These calculated values have been blurred a little, so none is exact.

Q: What is the approximate HSE transition level ε(+/2−) measured from the VBM for a N–vacancy defect pair (N_{O}–Va_{Zn}) in zinc oxide (ZnO) (remark: N_O–v_Zn can rearrange into a lower defect)? A: about 2.30 eV.
For the transition level ε(+/0) measured from the VBM of a F–F defect pair (F_{S}–F_{S}) in molybdenite (molybdenum disulfide) (P6₃/mmc), approximate HSE yields about 0.5 eV.
The entry for a C–C defect pair (C_{O}–C_{O}) in monoclinic hafnium oxide (remark: a level of C_O–C_O may be missing) records the approximate r²SCAN transition level ε(2−/4−) measured from the VBM as 4.38 eV.
Next is a C–N defect pair (C_{O}–N_{O}) in alpha-alumina (R3̄c), where approximate r²SCAN puts the transition level ε(2+/+) measured from the VBM at about 2.50 eV.
For an Al–H defect pair (Al_{C}–Hᵢ) in diamond (carbon), the transition level ε(0/−) measured from the VBM at the approximate HSE level of theory is about 3.9 eV.
With approximate r²SCAN, the transition level ε(3+/+) measured from the VBM for a C–H defect pair (C_{O}–Hᵢ) in monoclinic HZO (HfZrO₄) (Pc, compositionally ordered alloy) is about 1.6 eV.
Estimated transition level ε(2−/3−) measured from the VBM for an Al–vacancy defect pair (Al_{Ga}–Va_{Ga}) in monoclinic gallium oxide (remark: the host may rearrange around Al_Ga–v_Ga(-2); Al_Ga–v_Ga can rearrange into a lower defect) (approximate HSE): about 2.1 eV.
The predicted transition level ε(+/−) measured from the VBM for a Zr–H defect pair (Zr_{Hf}–Hᵢ) in ferroelectric orthorhombic hafnium oxide, using approximate HSE, is 3.59 eV.
For the transition level ε(2+/+) measured from the VBM of a Be–Ca defect pair (Be_{Al}–Ca_{Al}) in aluminum nitride (AlN) (remark: the host may rearrange around Be_Al–Ca_Al(+2); the host may rearrange around Be_Al–Ca_Al(+1)), approximate PBE0 yields -0.30 eV.
The transition level ε(−/2−) measured from the VBM that approximate PBE0 assigns to an Al–W defect pair (Al_{Zr}–W_{Hf}) in monoclinic HZO (HfZrO₄) (Pc, compositionally ordered alloy) is 5.08 eV.
For reference, the approximate HSE transition level ε(4−/5−) measured from the VBM for Ta on Hf's site next to Zr on Hf's site in HfO2 (Pca21) (remark: some electrons of Ta_Hf–Zr_Hf(-4) may be the host's own; some electrons of Ta_Hf–Zr_Hf(-5) may be the host's own; Ta_Hf–Zr_Hf(-5) may not be converged) is about 6.45 eV.
The predicted transition level ε(−/2−) measured from the VBM for Ca on Al's site next to Ca on Al's site in wurtzite AlN (P63mc), using approximate r²SCAN, is about 1.22 eV.
